According to ML-DFT (r2SCAN), Hg1 Mg3 S4 [No. 31] has an effective mass of the electron polaron of 0.34 m0.
At the ML-r2SCAN+rVV10 and r2SCAN level, AgAlP2S6 [C2] shows an effective mass of the electron polaron of 0.40 m0.
At the ML-r2SCAN+rVV10 and r2SCAN level, Sr4ZrPbSe8 [C2/m] shows an effective mass of the electron polaron of 0.6 m0.
At the ML-DFT (r2SCAN) level, Mg16 Mn1 O48 Sn15 [No. 146] shows an effective mass of the electron polaron of 2.6 m0.